All results below come from a machine-learned surrogate that estimates what the named method would give; none is a calculation or measurement. Some random noise has been added.

For the Te_O-Zr_i complex in bixbyite In2O3, the pair binding energy (neutral defects, positive means attraction) at the surrogate HSE06 hybrid DFT level of theory is -0.61 eV.
The value we adopt for the surrogate HSE06 hybrid DFT pairing energy for neutral pair from neutral constituents (positive = bound) of copper-site vanadium paired with copper-site tin in cuprite Cu$_2$O is 1.5 eV.
In the surrogate HSE06 hybrid DFT description of a complex of silicon at the tellurium position and a cobalt interstitial defect in cubic TeZn, the E_bind (positive = bound) for neutral pair from neutral constituents is 3.2 eV.
With the surrogate HSE06 hybrid DFT functional, the binding energy (positive if they attract) (between neutral defects) for the (La<sub>Sc</sub>–Cu<sub>i</sub>) defect complex in C-type scandium oxide works out to 1.41 eV.
With surrogate HSE06 hybrid DFT, the binding energy (positive if they attract) (between neutral defects) for a Fe_i-Nb_i pair in alpha-quartz silicon(IV) oxide (P3221) is 2.5 eV.
Surrogate HSE06 hybrid DFT complex binding energy for neutral defects (energy cost of separating the pair) for the Se(O)-V(Hf) complex in ferroelectric orthorhombic hafnium oxide: 6.27 eV.
If surrogate HSE06 hybrid DFT is used for the Sb_B–Al_i center in BN (F-43m), the resulting pair binding energy for neutral defects (positive = bound) is about -0.70 eV.
Checked the surrogate HSE06 hybrid DFT binding energy E_b (neutral pair from neutral constituents, positive means attraction) for the copper–tungsten complex (Cu(i)–W(i)) in cubic O3Sc2 and got 0.40 eV.
Modelling the complex formed by a Sb-on-Zn substitution and a Co interstitial defect in cubic ZnSe with surrogate HSE06 hybrid DFT, one finds that the association energy (neutral pair from neutral constituents, > 0 is attractive) is 1.90 eV.
The surrogate HSE06 hybrid DFT value of the E_b (energy cost of separating the pair) for neutral defects for a tellurium-for-oxygen substitution neighboring chromium in an interstitial position in rutile tin dioxide (P4₂/mnm, #136) is about 0.4 eV.
The table lists the surrogate HSE06 hybrid DFT binding energy of the complex for neutral pair from neutral constituents (energy cost of separating the pair) for the Fe_i-Ta_i associate in ceria (CeO2) (Fm-3m, No. 225) as 0.53 eV.
With the surrogate HSE06 hybrid DFT functional, the binding energy (positive if they attract) (between neutral defects) for interstitial Cu next to interstitial W in zinc-blende ZnSe (F-43m) works out to 0.5 eV.
Evaluating the binding energy (positive if they attract) (between neutral defects) for interstitial Ru next to interstitial Zr in wurtzite AlN (P63mc) with surrogate HSE06 hybrid DFT gives about 1.0 eV.
Based on surrogate HSE06 hybrid DFT, the binding energy for neutral defects (> 0 is attractive) for the antimony–hafnium complex (Sb_O–Hf_Ti) in anatase titanium dioxide is estimated at about -0.87 eV.
The surrogate HSE06 hybrid DFT value of the binding energy Eb (> 0 is attractive) for neutral defects for the vacancy–Re complex (VN–ReB) in zinc-blende boron nitride is 4.3 eV.
